Within ML-r2SCAN with HSE06's shift, amorphous SiCaLaBOxNy (Si:Ca:La:B = 49:22:19:10, O:N = 95:5) (remark: a learned potential made the glass; this method failed a lab check) is found to have a predicted Tauc-plot optical bandgap of 5.95 eV.

amorphous Y0.97Si0.03O1.515 was studied in ML-r2SCAN+rVV10 (remark: a learned potential made the glass), where its mass density equals 5.04 g cm⁻³.

Within ML-HSE06 on a learned potential's paths, I migration by the vacancy mechanism in CdCrIO6 in P312 (charge: 1, path: the easiest) is found to have a diffusion energy barrier of 2.50 eV.

Within ML-r2SCAN, amorphous Sc49Al42Ta9 oxide (remark: a learned potential made the glass) is found to have a dielectric constant κ (static) of 15.4.

Within ML-RPBE, the InIrSc (10-12) surface in P63/mmc, no. 194 is found to have a RPBE ΔE_ads(*S) of -2.03 eV.

rhombohedral trifluoride-type AlF3 (01−12) covered by Na (110) was studied in ML-r2SCAN+rVV10 (remark: this method failed a lab check), where its interface separation energy equals 0.65 J m⁻².

Within ML-r2SCAN, Sn4Cu4Sr3 in Immm, no. 71 is found to have a predicted band gap of 0.00 eV.

Within ML-r2SCAN+rVV10, La2BrCl5 in P-1, no. 2 is found to have an E_form of -2.71 eV/atom.

a film of Yb3Si5 on InAlP2 (110) was studied in ML-r2SCAN, where its interfacial energy σ equals -0.04 J m⁻².

Within ML-r2SCAN with HSE06 band edges, Cr(Hf) in Hf3GeO8 in P-43m, no. 215 (growth conditions giving the lowest defect formation energy) (remark: further charges may be stable) is found to have an E_form (EF at midgap) of 1.06 eV.

Mo24Ti24S13N13 in Cm, no. 8 was studied in ML-PBEsol, where its compression modulus equals 229 GPa.

Within ML-r2SCAN+rVV10, BeSe (110) on top of ScAlO3 (100), lattice match 2 (remark: this method failed a lab check) is found to have a work of separation per unit area of 1.32 J m⁻².